Estimated by a model fitted to DFT

aluminum nitride, complex formed by a substitutional Mn impurity at the Al site and a substitutional Sc impurity at the Al site by estimated HSE06 => binding energy (positive if they attract) (Mn_Al(-1) + Sc_Al(0) → Mn_Al–Sc_Al(-1)) 0.07 eV
monoclinic gallium oxide, complex formed by N at an interstitial site and a native O interstitial by ML-predicted HSE06 => binding energy (positive if they attract) (N_i(-1) + O_i(-2) → N_i–O_i(-3)) 0.04 eV
4H-silicon carbide, complex formed by a substitutional Sr impurity at the C site and a native C interstitial by ML-HSE06 (remark: shallow levels aren't counted) => transition level above valence band (+1/0) 1.53 eV
zinc-blende GaAs (F-43m), Cu on Ga's site next to Ti on Ga's site by estimated HSE06 => binding energy (positive if they attract) (Cu_Ga(-1) + Ti_Ga(+1) → Cu_Ga–Ti_Ga(0)) 0.38 eV